Surrogate-model predictions

orthorhombic ZrPtGe(100) on a monoclinic Ga2O3(100) substrate
functional: ML-predicted r2SCAN+rVV10
remark: this method failed a lab check: work of separation
W_sep: 2.6 J/m2

rhombohedral NaYS2(0001) on a benitoite-type BaTiSi3O9(0001) substrate
functional: ML-predicted r2SCAN+rVV10
W_sep: 0.9 J/m2

tetragonal W5Si3(100) on a cubic CoSi(100) substrate
functional: ML-predicted r2SCAN+rVV10
W_sep: 3 J/m2

monoclinic TaSb2(20-1) on an orthorhombic YGe3(021) substrate
functional: ML-predicted r2SCAN+rVV10
W_sep: 1.3 J/m2

fcc Ag(110) on a tetragonal Hf3Si2(110) substrate
functional: ML-predicted r2SCAN+rVV10
W_sep: 3 J/m2

Ag(001)–WSi2(101) interface
functional: ML-predicted r2SCAN+rVV10
remark: this method has passed no lab check, and failed one on pairs that react
W_sep: 2.3 J/m2

tetragonal CoSn2(100) on an orthorhombic Rb2PtS2(011) substrate
functional: ML-predicted r2SCAN+rVV10
remark: this method failed a lab check: work of separation
W_sep: 0.4 J/m2

cubic ScSe(100) on an orthorhombic BaCl2(001) substrate
functional: ML-predicted r2SCAN+rVV10
remark: this method failed a lab check: work of separation
W_sep: 0.4 J/m2

η′-Cu6Sn5(001) on a tetragonal HfH2(101) substrate
functional: ML-predicted r2SCAN+rVV10
W_sep: 2 J/m2

Au(001)–Si-ended W5Si3(110) interface
functional: ML-predicted r2SCAN+rVV10
remark: this method has passed no lab check, and failed one on pairs that react
W_sep: 2.4 J/m2

tetragonal NbPd3(112) on a C40 NbGe2(0001) substrate
functional: ML-predicted r2SCAN+rVV10
W_sep: 3.8 J/m2

tetragonal Ni3P(110) on a cubic CsBr(110) substrate
functional: ML-predicted r2SCAN+rVV10
remark: this method failed a lab check: work of separation
W_sep: 0.5 J/m2

tetragonal BaTiO3(100) on a tetragonal ZnSnP2(100) substrate
functional: ML-predicted r2SCAN+rVV10
W_sep: 0.6 J/m2

Pnnm InS(010) on Fm-3m Li3Sb(111)
functional: ML-predicted r2SCAN+rVV10
W_sep: 0.9 J/m2

orthorhombic SrSn(001) on an anti-Ruddlesden-Popper Ca4P2O(001) substrate
functional: ML-predicted r2SCAN+rVV10
remark: this method failed a lab check: work of separation
W_sep: 0.8 J/m2

I4/mcm W2B(211) on Pn-3m Cu2O(110)
functional: ML-predicted r2SCAN+rVV10
remark: this method failed a lab check: work of separation
W_sep: 3 J/m2

Pm-3m YPd3(111) on F-43m SiGe(110)
functional: ML-predicted r2SCAN+rVV10
remark: this method failed a lab check: work of separation
W_sep: 2.7 J/m2

cubic YZn(100) on a tetragonal CuGaS2(110) substrate
functional: ML-predicted r2SCAN+rVV10
remark: this method failed a lab check: work of separation
W_sep: 2.3 J/m2

Pd(111)–α-cristobalite-structured SiO2(001) interface
functional: ML-predicted r2SCAN+rVV10
remark: this method failed a lab check: a work of adhesion's change between two substrates
W_sep: 1.7 J/m2

rhombohedral Th3N4(01-15) on a rutile CoF2(100) substrate
functional: ML-predicted r2SCAN+rVV10
W_sep: 1.9 J/m2

P42/mnm SnO2(100) on P42/mcm AgTaF6(001)
functional: ML-predicted r2SCAN+rVV10
W_sep: 0.5 J/m2

cubic SrMg(110) on a fcc Pb(100) substrate
functional: ML-predicted r2SCAN+rVV10
W_sep: 1.3 J/m2

orthorhombic Nb3B4(001) on a cubic TmMg(110) substrate
functional: ML-predicted r2SCAN+rVV10
W_sep: 3.4 J/m2

hexagonal MgB2(10-11) on a rhombohedral Sb(0001) substrate
functional: ML-predicted r2SCAN+rVV10
W_sep: 0.8 J/m2